ML-r2SCAN+rVV10 gives triclinic C8H7BrO2Ru [P-1] a m_e* of 6 m_0.
ML-r2SCAN+U predicts that rhombohedral SrMn(SeO4)2 [R-3] has a m_e* of 0.5 m_0.
ML-r2SCAN meta-GGA gives triclinic C14H14O5 [P-1] a m_e* of 8 m_0.
ML-r2SCAN meta-GGA predicts that tetragonal Rb2HfScPdF11 [P4/mmm] has a m_e* of 22 m_0.
ML-r2SCAN+rVV10 predicts that monoclinic Cs2RbCoO3 [C2/m] has a m_e* of 15 m_0.
ML-r2SCAN meta-GGA predicts that triclinic SiH16C18Cl4O4 [P-1] has a m_e* of 8 m_0.
ML-r2SCAN meta-GGA predicts that monoclinic Ca3MgGa8O16 [Pm] has a m_e* of 0.3 m_0.
ML-r2SCAN+rVV10 gives monoclinic Sr5CaSe6 [C2/m] a m_e* of 0.4 m_0.
ML-r2SCAN+rVV10 gives monoclinic RbAgYBr5 [C2/c] a m_e* of 0.7 m_0.
ML-r2SCAN meta-GGA predicts that Sc2In2Ga5NO14 [P-43m] has a m_e* of 1.2 m_0.
ML-r2SCAN+rVV10 predicts that triclinic N5H5F5O2Cd [P-1] has a m_e* of 17 m_0.
ML-r2SCAN meta-GGA predicts that trigonal MgGaAlF6 [P312] has a m_e* of 1.0 m_0.
ML-r2SCAN+rVV10 gives orthorhombic Y2CrS4 [Pca21] a m_e* of 0.7 m_0.
ML-r2SCAN meta-GGA predicts that orthorhombic TiSnSe3 [Pnma] has a m_e* of 1.0 m_0.
ML-r2SCAN+rVV10 predicts that trigonal NaLiTl2Sn4OsBr16 [P-31c] has a m_e* of 4 m_0.
ML-r2SCAN+rVV10 gives monoclinic Ba4SnI4 [C2/m] a m_e* of 0.5 m_0.
ML-r2SCAN+rVV10 gives triclinic C9H10BrIO [P-1] a m_e* of 5 m_0.
ML-r2SCAN+rVV10 gives triclinic B19H38Br7 [P1] a m_e* of 4 m_0.
ML-r2SCAN meta-GGA predicts that rhombohedral AgMoSbS6 [R3m] has a m_e* of 0.6 m_0.
ML-r2SCAN+rVV10 gives C14H32CaN10O16 [P-1] a m_e* of 13 m_0.
ML-r2SCAN+rVV10, without spin-orbit coupling, over all directions gives orthorhombic MgZnS2 [Pna21] a m_e* of 0.24 m_0.
ML-r2SCAN meta-GGA gives monoclinic AuGeAsO6 [C2/c] a m_e* of 1.4 m_0.
ML-r2SCAN meta-GGA predicts that K2NHS2O7 [P21/c] has a m_e* of 0.6 m_0.
ML-HSE06 with spin-orbit coupling where it matters, over all directions predicts that orthorhombic AgMg2AlS4 [Pmn21] has a m_e* of 0.27 m_0.
ML-r2SCAN+rVV10 predicts that Cs2Ra6Na2CeAs4S20 [P-1] has a m_e* of 31 m_0.
ML-r2SCAN meta-GGA predicts that monoclinic Mn4MgPoO6 [C2] has a m_e* of 0.4 m_0.
ML-r2SCAN+U predicts that orthorhombic CuCdFeSnO5 [Pmn21] has a m_e* of 0.4 m_0.
ML-r2SCAN+rVV10 gives monoclinic Cs2TaI4F2 [C2/m] a m_e* of 12 m_0.
ML-r2SCAN+rVV10 predicts that rhombohedral HfZr2Sn3Se9 [R3] has a m_e* of 1.2 m_0.
ML-r2SCAN meta-GGA predicts that Cs7TcPt3Rh2F26 [Pbca] has a m_e* of 36 m_0.
ML-r2SCAN+rVV10 gives K2ZnTe2 [Ibam] a m_e* of 0.8 m_0.
ML-r2SCAN+rVV10 predicts that rhombohedral Tl5BrCl4 [R-3m] has a m_e* of 0.4 m_0.